A machine-learned model estimated all of the following values to approximate the stated functional; they are not calculations or measurements. Some random noise has been added.

For the F-Li pair (F_O–Li_i) in antiferrodistortive strontium titanate, ML-estimated HSE06 gives the Eb (energy released on pairing) for neutral defects as about 0.14 eV.
We report the ML-estimated HSE06 neutral-interstitial binding energy for an interstitial O atom held at a complex of one vacancy and four Te on adjoining lattice sites in diamond cubic Si (Fd-3m) as 1.01 eV.
Going by ML-estimated HSE06, the binding energy (positive if they attract) (between neutral defects) for the complex formed by a substitutional Ru atom and a substitutional vanadium atom in diamond-cubic Ge should be 2.0 eV.
Within ML-estimated r²SCAN, the bulk-to-interface segregation energy for substitutional N on the Ge site at the MgGa2/Ge(001) interface (remark: an idealized interface) comes to -2.7 eV.
The ML-estimated r²SCAN data give the segregation energy per dopant atom for an interstitial Hf atom at the Si(001) face beneath a layer of MgIn (remark: an idealized interface) as -1.8 eV.
Turning to an interface holding O at a coverage of 0.33 ML between Mo(110) and CaO(110) (remark: not checked against measurements), the ML-estimated r²SCAN relaxed work of adhesion amounts to 1.2 J/m^2.
ML-estimated r²SCAN predicts the segregation energy (best interface site versus semiconductor bulk, negative values favour pile-up) for the AgZn/Si(111) interface with the Zr_i defect (remark: an idealized interface) to be about -2.24 eV.
Within ML-estimated HSE06, the binding energy (positive if they attract) (between neutral defects) for a complex of Hf-site Sb and a vacancy on the Si sublattice in hafnon (HfSiO₄) comes to 4.05 eV.
The ML-estimated HSE06 value of the complex binding energy (positive if bound) for neutral defects for O on Ge's site next to interstitial S in diamond-cubic Ge (Fd-3m) is about 2.0 eV.
Evaluating the interfacial segregation energy for an interstitial W atom located at the Si(111)/MgGa2 boundary (remark: an idealized interface) with ML-estimated r²SCAN gives -1.77 eV.
